Surrogate-model predictions

{"formula": "Pm-3m KHgF3(110) on Fm-3m Li2Te(110)", "xc": "estimated r²SCAN+rVV10", "work of separation per unit area [J m-2]": 1.6}
{"formula": "Pnma IrGe(001) on Fd-3m Si(100)", "xc": "estimated r²SCAN+rVV10", "remark": "this method failed a lab check: work of separation", "work of separation per unit area [J m-2]": 2.56}
{"formula": "rock-salt ThP(100) covered by bcc K(110)", "xc": "estimated r²SCAN+rVV10", "work of separation per unit area [J m-2]": 0.51}
{"formula": "tetragonal MgF2(110) covered by bcc Cr(110)", "xc": "estimated r²SCAN+rVV10", "remark": "this method failed a lab check: work of separation", "work of separation per unit area [J m-2]": 0.78}
{"formula": "Cmc21 WP2(010) on Immm K2PtS2(011)", "xc": "estimated r²SCAN+rVV10", "remark": "this method failed a lab check: work of separation", "work of separation per unit area [J m-2]": 0.41}
{"formula": "cubic RbI(100) covered by rhombohedral NiCl2(0001)", "xc": "estimated r²SCAN+rVV10", "work of separation per unit area [J m-2]": 0.21}
{"formula": "orthorhombic ScSi(001) covered by hexagonal Ta2AlC(0001)", "xc": "estimated r²SCAN+rVV10", "work of separation per unit area [J m-2]": 3.69}
{"formula": "monoclinic HfZrO4(102) [ferroelectric hafnia (210)] covered by hexagonal ZnO(11-20)", "xc": "estimated r²SCAN+rVV10", "work of separation per unit area [J m-2]": 1.57}
{"formula": "hexagonal Ta4AlC3(0001) covered by orthorhombic YGe3(010)", "xc": "estimated r²SCAN+rVV10", "work of separation per unit area [J m-2]": 4.44}
{"formula": "tetragonal Sr3Ti2O7(001) covered by hexagonal LaCu2(10-11)", "xc": "estimated r²SCAN+rVV10", "remark": "this method failed a lab check: work of separation", "work of separation per unit area [J m-2]": 1.23}
{"formula": "La(001) on ZrO2(111) (baddeleyite structure)", "xc": "estimated r²SCAN+rVV10", "remark": "this method failed a lab check: a work of adhesion's change between two substrates", "interface separation energy [J m-2]": 1.42}
{"formula": "P63/mmc Mo2GaC(0001) on F-43m CdTe(111)A", "xc": "estimated r²SCAN+rVV10", "remark": "this method failed a lab check: work of separation", "work of separation per unit area [J m-2]": 2.23}
{"formula": "cubic Ge(111) covered by cubic HfRu(111)", "xc": "estimated r²SCAN+rVV10", "remark": "this method failed a lab check: work of separation", "work of separation per unit area [J m-2]": 3.34}
{"formula": "tetragonal Nb3B2(100) covered by C15 YNi2(110)", "xc": "estimated r²SCAN+rVV10", "work of separation per unit area [J m-2]": 4.38}
{"formula": "Heusler Co2MnGe(100) covered by hexagonal WC(10-10)", "xc": "estimated r²SCAN+rVV10", "work of separation per unit area [J m-2]": 5.45}
{"formula": "Pnnm CuSe2(101) on P63/mmc V2GaC(0001)", "xc": "estimated r²SCAN+rVV10", "work of separation per unit area [J m-2]": 3.91}
{"formula": "trigonal AgScSe2(10-10) covered by rhombohedral YOF(0001)", "xc": "estimated r²SCAN+rVV10", "work of separation per unit area [J m-2]": 0.8}
{"formula": "Pm-3m YAg(111) on Pnma SrCO3(100)", "xc": "estimated r²SCAN+rVV10", "remark": "this method failed a lab check: work of separation", "work of separation per unit area [J m-2]": 1.45}
{"formula": "tetragonal Nb3Si2(100) covered by hexagonal Re(10-11)", "xc": "estimated r²SCAN+rVV10", "work of separation per unit area [J m-2]": 4.81}
{"formula": "cubic ScF3(110) covered by bcc Na(111)", "xc": "estimated r²SCAN+rVV10", "remark": "this method failed a lab check: work of separation", "work of separation per unit area [J m-2]": 0.57}
{"formula": "I4/mcm W5Si3(100) on Cmcm TaB(010)", "xc": "estimated r²SCAN+rVV10", "work of separation per unit area [J m-2]": 3.52}
{"formula": "Fm-3m TiN(100) on Pa-3 ZnSe2(110)", "xc": "estimated r²SCAN+rVV10", "remark": "this method failed a lab check: work of separation", "work of separation per unit area [J m-2]": 1}
{"formula": "4H SiC(11-20) covered by C49 ZrSi2(010)", "xc": "estimated r²SCAN+rVV10", "remark": "this method failed a lab check: work of separation", "work of separation per unit area [J m-2]": 3.65}
{"formula": "trigonal SiO2(01-11) covered by fcc Rh(111)", "xc": "estimated r²SCAN+rVV10", "remark": "this method failed a lab check: work of separation", "work of separation per unit area [J m-2]": 1.85}
{"formula": "trigonal GaAsO4(01-12) covered by trigonal GaPO4(10-12)", "xc": "estimated r²SCAN+rVV10", "work of separation per unit area [J m-2]": 1.68}
{"formula": "Fd-3m YIr2(110) on R3c BiAlO3(11-20)", "xc": "estimated r²SCAN+rVV10", "remark": "this method failed a lab check: work of separation", "work of separation per unit area [J m-2]": 3.13}
{"formula": "I-4 Cu2ZnGeTe4(100) on Fm-3m CaS(100)", "xc": "estimated r²SCAN+rVV10", "work of separation per unit area [J m-2]": 0.22}
{"formula": "tetragonal TeO2(101) covered by orthorhombic Co2Si(001)", "xc": "estimated r²SCAN+rVV10", "remark": "this method failed a lab check: work of separation", "work of separation per unit area [J m-2]": 1.48}
{"formula": "SrMoO3(110)/Cu3Au(111) interface", "xc": "estimated r²SCAN+rVV10", "remark": "this method has passed no lab check, and failed one on pairs that react", "interface separation energy [J m-2]": 1.42}
{"formula": "zinc-blende ZnTe(110) covered by fcc Cu(111)", "xc": "estimated r²SCAN+rVV10", "remark": "this method failed a lab check: work of separation", "work of separation per unit area [J m-2]": 1.15}
{"formula": "WSi2(101)/Y(0001) interface", "xc": "estimated r²SCAN+rVV10", "remark": "this method has passed no lab check, and failed one on pairs that react", "interface separation energy [J m-2]": 3.42}
{"formula": "WB(110)/Al(111) interface", "xc": "estimated r²SCAN+rVV10", "remark": "this method has passed no lab check, and failed one on pairs that react", "interface separation energy [J m-2]": 2.74}